Properties predicted by machine learning:

With ML-HSE06 hybrid DFT, we obtain for K₄AsPO₂F₁₀ (space group P4̄) an estimated band gap Eg of 6.29 eV.